According to ML-r²SCAN+SOC, Tb9Se12Cl2F (#13) has a valence-band spin-splitting energy of 0.00 meV. At the ML-r²SCAN shifted to the HSE06 gap level, AlRbTe2 (#140) shows an estimated absorption onset relative to the band gap of 0.772 eV. According to ML-r²SCAN, AuLu (#63) has a vibrational free energy F_vib at T = 50 K of 14.6 meV/atom. According to ML-r²SCAN+rVV10, monoclinic Ga2O3(100) with a KI(110) overlayer has a shortest distance across the interface of 2.90 Å.